amorphous Ta71Hf18Pb11 oxide by ML-r2SCAN+rVV10 (remark: a learned potential made the glass) -> modulus of elasticity in tension 88 GPa
amorphous B-Hf (18 at.% Hf, balance B, 1.775 g/cm3) by ML-r2SCAN+rVV10 (remark: a learned potential made the glass) -> modulus of elasticity in tension 176 GPa
amorphous Y-Fe-B (46 at.% Fe and 7 at.% B, balance Y) by ML-DFT (r2SCAN) (remark: a learned potential made the glass; the modulus is about 15% above a fully relaxed glass's) -> modulus of elasticity in tension 52.4 GPa
amorphous Mo-Si-Zn (35 at.% Si and 7 at.% Zn, balance Mo) by ML-DFT (r2SCAN) (remark: a learned potential made the glass; the modulus is about 15% above a fully relaxed glass's) -> modulus of elasticity in tension 196 GPa
amorphous S-Si-Te (40 at.% Si and 19 at.% Te, balance S) by ML-r2SCAN+rVV10 (remark: a learned potential made the glass) -> modulus of elasticity in tension 17.8 GPa
amorphous Si25.1B12.4O50N12.5 by ML-r2SCAN+rVV10 (remark: a learned potential made the glass) -> modulus of elasticity in tension 72 GPa
amorphous zinc hafnium tantalum oxide (Zn0.56Hf0.23Ta0.21O1.545) by ML-r2SCAN+rVV10 (remark: a learned potential made the glass) -> modulus of elasticity in tension 105 GPa
amorphous magnesium zirconium tantalum silicon oxide (Mg0.61Zr0.25Ta0.08Si0.06O1.43) by ML-r2SCAN+rVV10 (remark: a learned potential made the glass) -> modulus of elasticity in tension 127 GPa
amorphous Te46H40C14 at 2.101 g/cm³ by ML-r2SCAN+rVV10 (remark: a learned potential made the glass) -> modulus of elasticity in tension 35.9 GPa
amorphous Al78La13Y9 oxynitride with 94% N by ML-r2SCAN+rVV10 (remark: a learned potential made the glass) -> modulus of elasticity in tension 177 GPa
amorphous La31.3B8.8Hf4O31.3N24.6 by ML-r2SCAN+rVV10 (remark: a learned potential made the glass) -> modulus of elasticity in tension 74 GPa
amorphous titanium niobium bismuth tantalum oxide (Ti0.3Nb0.26Bi0.24Ta0.2O2.11) by ML-r2SCAN+rVV10 (remark: a learned potential made the glass) -> modulus of elasticity in tension 81 GPa
amorphous Al59Si41 oxynitride with 9% N by ML-r2SCAN+rVV10 (remark: a learned potential made the glass) -> modulus of elasticity in tension 124 GPa
amorphous Co-Cr-W (9 at.% Cr and 3 at.% W, balance Co) by ML-DFT (r2SCAN) (remark: a learned potential made the glass; the modulus is about 15% above a fully relaxed glass's) -> modulus of elasticity in tension 161 GPa
amorphous B38H49C13 at 1.526 g/cm³ by ML-r2SCAN+rVV10 (remark: a learned potential made the glass) -> modulus of elasticity in tension 69 GPa
amorphous B45H25Si30 at 1.783 g/cm³ by ML-r2SCAN+rVV10 (remark: a learned potential made the glass) -> modulus of elasticity in tension 77 GPa